crystal & symmetry & method & remark & result \\
\hline
non-crystalline Sn0.81Mg0.19OxNy (N/(N+O) = 0.69) & - & ML-r2SCAN+rVV10 & a learned potential made the glass & density 6.08 g/cm³ \\
AgAlZrS4 & Imma & ML-DFT (r2SCAN) & - & electron effective mass m* 0.36 m_e \\
monolayer Sb2Te3 on AuAl2(111) & - & ML-r2SCAN+rVV10 with HSE06 band edges & this method failed a lab check & electron barrier height -0.37 eV \\
amorphous Ga66Sn29Sb5 oxide & - & ML-r2SCAN+rVV10 & a learned potential made the glass & density 5.83 g/cm³ \\